Machine-learning estimates, not calculations

* wurtzite GaN, 1NN complex of the As_N substitutional defect with an interstitial O atom: ML-estimated HSE06 complex binding energy, As_N(+1) + O_i(+1) → As_N–O_i(+2) 1.07 eV
* 4H-SiC, Bi dopant on a Si site paired with a vanadium dopant on a Si site: ML-hybrid DFT (HSE06) binding energy E<sub>b</sub> (Fermi level in the middle of the gap, energy cost of separating the pair) 0.27 eV
* Hf0.5Zr0.5O2 in hafnia's polar orthorhombic form, with Hf and Zr in alternate (001) planes, As at a site normally held by O and one O atom in an interstitial position on neighbouring sites: ML-estimated HSE06 energy lowering upon pairing, As_O(+3) + O_i(0) → As_O–O_i(+3) 3.45 eV
* zircon, ZrSiO4, S_O substitutional defect in the first coordination shell of the Y_Zr substitutional defect: ML-HSE06 binding energy associated with S_O(+4) + Y_Zr(-1) → S_O–Y_Zr(+3) 1.64 eV
* sapphire (Al2O3), nearest-neighbour configuration of substitutional Si on the Al site and the Cr interstitial: surrogate HSE06 binding energy of the neutral pair 1.83 eV
* β-Ga2O3 in C2/m, Li substituting for Ga next to a V_Ga vacancy: ML-estimated HSE06 fixed-charge binding energy for Li_Ga(0) + v_Ga(+1) → Li_Ga–v_Ga(+1) 1.32 eV
* monoclinic HfO2, complex of a P_Hf substitution and a Li interstitial: ML-HSE06 energy gain upon P_Hf(-1) + Li_i(+1) → P_Hf–Li_i(0) 0.98 eV
* rutile GeO2, complex of the Sn_Ge substitutional defect and P substituting for Ge at nearest-neighbour separation: ML-predicted HSE06 binding energy, neutral complex from neutral partners 0.11 eV
* beta-Si3N4, sulfur at a nitrogen site next to a Ti_Si substitution: estimated HSE06 binding energy (positive if they attract) (between neutral defects) 2.29 eV
* wurtzite AlN, Mn_Al-Y_Al complex: ML-HSE06 complex binding energy, Mn_Al(0) + Y_Al(0) → Mn_Al–Y_Al(0) 0.21 eV
* bixbyite In2O3, Lu_In-Zn_In pair: ML-HSE06 binding energy (positive if they attract) (Lu_In(0) + Zn_In(+1) → Lu_In–Zn_In(+1)) 0.13 eV
* litharge-type SnO, single Y atom replacing Sn as a nearest neighbour of one As atom in place of a host O atom: ML-HSE06 reaction energy gain for As_O(-1) + Y_Sn(+1) → As_O–Y_Sn(0) 0.34 eV
* hexagonal La2O3, complex of Ti on the La site and an extra, interstitial H atom: ML-predicted HSE06 neutral-state association energy 2.77 eV
* In0.5Ga0.5As, with In and Ga in alternate (001) planes (the real alloy is mostly random), Cr interstitial beside a Si atom occupying an In site: ML-estimated HSE06 binding energy, neutral complex from neutral partners -0.13 eV
* crystalline InGaZnO4, with Ga and Zn ordered in rows, beryllium on the zinc site paired with a Lu_Ga substitution: ML-predicted HSE06 binding energy (positive if they attract) (Fermi level at the conduction band's bottom) 0.2 eV
* C in Fd-3m, silver replacing a carbon atom paired with substitutional zinc on the carbon sublattice: ML-estimated HSE06 binding energy for E_F pinned at the conduction band's bottom -1.35 eV
* cubic BAs in F-43m, nearest-neighbor pair of a Ti_B substitution and Sn in place of one B atom: ML-estimated HSE06 binding energy (positive if they attract) (between neutral defects) 0.06 eV
* tetragonal SrTiO3 in I4/mcm, Nb_Sr-Cu_i pair: estimated HSE06 binding energy (positive if they attract) (between neutral defects) 0.42 eV
* hafnon, HfSiO4, complex of F at an interstitial site and P substituting for Hf at nearest-neighbour separation: ML-predicted HSE06 binding energy with the Fermi level at the valence band's top 0.45 eV
* diamond-cubic Ge, nearest-neighbor pair of interstitial fluorine and gold at a germanium site: ML-predicted HSE06 binding energy (positive if they attract) (Au_Ge(0) + F_i(+1) → Au_Ge–F_i(+1)) 0.49 eV
* BN in F-43m, interstitial H next to interstitial Ni: ML-estimated HSE06 binding energy of the 0 complex 1.52 eV
* monoclinic ZrO2, Ta-on-Zr substitution and Sr at a site normally held by Zr on neighbouring sites: ML-predicted HSE06 binding energy when E_F lies at the host's own trapped hole's level 0.03 eV
* rock-salt MgO, Cl on the O sublattice and the N interstitial on neighbouring sites: surrogate HSE06 binding energy associated with Cl_O(+1) + N_i(+3) → Cl_O–N_i(+4) -0.91 eV
* zinc-blende SiGe, arsenic at a silicon site paired with a Na_i interstitial, an ordered alloy: surrogate HSE06 binding energy evaluated at the valence band's top -0.34 eV
* bixbyite Y2O3, complex of C in place of one O atom and an O_i interstitial: surrogate HSE06 charge-neutral pair binding energy 5.13 eV
* zinc-blende ZnS, Ga_Zn substitution next to a V_Zn vacancy: surrogate HSE06 charge-neutral pair binding energy 2.87 eV
* zinc-blende GaAs, B_Ga-W_Ga pair: ML-predicted HSE06 pair binding energy (B_Ga(0) + W_Ga(+2) → B_Ga–W_Ga(+2)) -0.01 eV
* zinc-blende GaP, complex of Mo replacing a Ga atom and a vacancy on the P site: ML-HSE06 binding energy, neutral complex from neutral partners 1.82 eV
* zinc-blende ZnSe, C_Se-Co_i complex: ML-estimated HSE06 binding energy (positive if they attract) (Fermi level at the conduction band's bottom) 1.35 eV
* zinc-blende InP in F-43m, single Se atom replacing P in the first coordination shell of the Ta-on-In substitution: ML-predicted HSE06 E_B (neutral) 0.3 eV
* diamond cubic Si, vacancy left by a missing Si atom next to Mn at an interstitial site: ML-predicted HSE06 stabilization energy of the pair in v_Si(-1) + Mn_i(0) → v_Si–Mn_i(-1) 2.93 eV
* α-quartz SiO2, Sr substituting for Si next to a vacant O site: ML-predicted HSE06 charge-conserving binding energy for Sr_Si(0) + v_O(+2) → Sr_Si–v_O(+2) 4.19 eV